Machine-learning estimates for possibly hypothetical materials

At the ML-r2SCAN+U level, CoGa2SnO6 [R3] (at 300 K) shows a κ_lat (c axis) of 9 W/m-K. At the ML-r2SCAN level, Be₂B₆O₁₁ [P1] (temperature: 300 K) shows a κ_lat (c axis) of 77 W/m-K. At the ML-r2SCAN+U level, Ni3PtO5 [C2/m] (at 300 K) shows a κ_lat (c axis) of 19 W/m-K. According to ML-r2SCAN+U, MnNi₂(PO₄)₂ [P-1] (temperature: 300 K) has a κ_lat (c axis) of 6 W/m-K. At the ML-r2SCAN+U level, LuMn₂GeBS₃O₅ [Cmcm] (temperature: 300 K) shows a κ_lat (c axis) of 2.1 W/m-K. According to ML-r2SCAN, MgCd₂Se₃ [Cc] (temperature: 300 K) has a κ_lat (c axis) of 4 W/m-K. According to ML-r2SCAN+U, Rb₂BaPa₂O₇ [I4/mmm] (temperature: 300 K) has a κ_lat (c axis) of 1.3 W/m-K. According to ML-r2SCAN+U, K₂Cd₄Mg₂Si₄O₁₅ [C2/c] (temperature: 300 K) has a κ_lat (c axis) of 2.0 W/m-K. At the ML-r2SCAN+rVV10 level, AgSbGa₂Se₄ [I-4] (temperature: 300 K) shows a κ_lat (c axis) of 0.7 W/m-K. According to ML-r2SCAN, Cd2GeO4 [P-3] (at 300 K) has a κ_lat (c axis) of 2.3 W/m-K. According to ML-r2SCAN, V₃Ag₁₂PS₁₂O₄ [P2/c] (temperature: 300 K) has a κ_lat (c axis) of 0.5 W/m-K. At the ML-r2SCAN level, KLi₂AlN₂ [I4/mmm] (temperature: 300 K) shows a κ_lat (c axis) of 7 W/m-K. According to ML-r2SCAN, SrCaAl₄O₈ [Imm2] (temperature: 300 K) has a κ_lat (c axis) of 3.4 W/m-K. At the ML-r2SCAN level, LaNbZnBiSbO₆ [P-1] (temperature: 300 K) shows a κ_lat (c axis) of 1.9 W/m-K. According to ML-r2SCAN, Y₃BSe₆ [Pm] (temperature: 300 K) has a κ_lat (c axis) of 1.4 W/m-K. According to ML-r2SCAN, C₂₄H₃₀Cl₄N₄O₂ [P-1] (temperature: 300 K) has a κ_lat (c axis) of 1.6 W/m-K.